Surrogate-model predictions

surrogate HSE06 run on α-quartz SiO2, Mg_Si-Fe_i complex finished: association energy for Mg_Si(0) + Fe_i(+2) → Mg_Si–Fe_i(+2) = 2.65 eV
surrogate HSE06 run on wurtzite GaN, In at a Ga site paired with W on the Ga site finished: binding energy of the complex formed via In_Ga(0) + W_Ga(+1) → In_Ga–W_Ga(+1) = 0.06 eV
ML-HSE06 run on 4H-SiC, substitutional S on the Si site next to Cl occupying one C site finished: association energy for Cl_C(-1) + S_Si(0) → Cl_C–S_Si(-1) = 2.12 eV
estimated HSE06 run on ferroelectric orthorhombic HfO2, missing hafnium atom beside iodine in place of one oxygen atom finished: binding energy, neutral complex from neutral partners = 7.83 eV
ML-HSE06 run on HfZrO4 (Pc), complex of B substituting for Zr and one Y atom in place of a host Zr atom at nearest-neighbour separation, an ordered alloy finished: binding energy associated with B_Zr(-3) + Y_Zr(-1) → B_Zr–Y_Zr(-4) = -0.19 eV
ML-HSE06 run on tetragonal SrTiO3, one W atom in place of a host Sr atom immediately neighbouring the Co_i defect finished: charge-conserving binding energy for W_Sr(+4) + Co_i(+2) → W_Sr–Co_i(+6) = 0 eV
ML-HSE06 run on hexagonal BN, complex of Li at a B site and a Mn_i interstitial finished: binding energy (positive if they attract) (Li_B(-1) + Mn_i(+2) → Li_B–Mn_i(+1)) = 4.76 eV
ML-estimated HSE06 run on bulk 2H-MoS2, Hf substituting for Mo next to a Hf atom occupying a Mo site finished: defect-pair binding energy for Hf_Mo(-1) + Hf_Mo(0) → Hf_Mo–Hf_Mo(-1) = 0.37 eV
ML-predicted HSE06 run on diamond-cubic Ge, Sn replacing a Ge atom next to interstitial Ni finished: pair binding energy for a Fermi level at the valence band's top = -0.03 eV
ML-HSE06 run on wurtzite ZnO, Ga on O's site next to La on Zn's site finished: binding energy for Ga_O(+1) + La_Zn(+1) → Ga_O–La_Zn(+2) = -0.1 eV
ML-predicted HSE06 run on diamond cubic Si (Fd-3m), vanadium interstitial paired with a substitutional vanadium impurity finished: association energy for (vanadium(Si)-vanadium(i))⁰ formed from vanadium(Si)⁰ + vanadium(i)⁰ (> 0 is attractive) = 1.5 eV
surrogate HSE06 run on rutile SnO2, interstitial Cu next to interstitial Fe finished: binding energy for Cu_i(+1) + Fe_i(+2) → Cu_i–Fe_i(+3) = -0.29 eV
estimated HSE06 run on 2H-AlN, Sn on Al's site next to Zr on Al's site finished: binding energy (positive if they attract) (between neutral defects) = 1.44 eV
surrogate HSE06 run on monoclinic ZrO2, As on Zr's site next to Y on Zr's site finished: association energy for As_Zr(-3) + Y_Zr(-1) → As_Zr–Y_Zr(-4) = -0.35 eV
ML-predicted HSE06 run on β-Ga2O3, magnesium at a gallium site paired with a phosphorus atom occupying an oxygen site finished: defect-pair binding energy for Mg_Ga(-1) + P_O(+1) → Mg_Ga–P_O(0) = 0.2 eV
ML-estimated HSE06 run on orthorhombic Si2N2O, Ag_Si-C_O complex finished: complex binding energy, Ag_Si(-1) + C_O(0) → Ag_Si–C_O(-1) = 2.32 eV
surrogate HSE06 run on CaF2 (Fm-3m), missing Ca atom beside substitutional As on the F sublattice finished: binding energy for As_F(+1) + v_Ca(-2) → As_F–v_Ca(-1) = 2.62 eV
ML-estimated HSE06 run on β-Si3N4 (P63/m), extra K atom between lattice sites adjacent to Zr occupying one Si site finished: complex binding energy for total charge -1 = 1.98 eV
estimated HSE06 run on zinc-blende GaAs, Ca at a site normally held by Ga paired with the F_i defect at nearest-neighbour distance finished: binding energy (Fermi level at the conduction band's bottom) = 0.12 eV
ML-estimated HSE06 run on CuAu-I ordered InGaAs2, S_As-Y_Ga complex, an ordered alloy finished: energy gain upon S_As(+1) + Y_Ga(0) → S_As–Y_Ga(+1) = 0.29 eV
estimated HSE06 run on crystalline InGaZnO4, with Ga and Zn ordered in rows, nearest-neighbour pair of an interstitial N atom and one As atom in place of a host O atom finished: defect-pair binding energy for As_O(-1) + N_i(-1) → As_O–N_i(-2) = -0.31 eV
ML-predicted HSE06 run on alpha-SnO (P4/nmm), substitutional Sc on the Sn sublattice next to a Fe_i interstitial finished: binding energy with pair and constituents neutral = 1.46 eV
ML-predicted HSE06 run on hexagonal La2O3, vacancy on the O sublattice immediately neighbouring Zn at a site normally held by La finished: binding energy for Zn_La(-3) + v_O(0) → Zn_La–v_O(-3) = 0.67 eV
ML-predicted HSE06 run on α-Al2O3, Be on Al's site next to Mg on Al's site finished: binding energy in the neutral charge state = 0.88 eV